amorphous 62.6Y2O3–37.4TiO2 (mol%) by ML-r2SCAN+rVV10 (remark: a learned potential made the glass) → density 4.93 g/cm³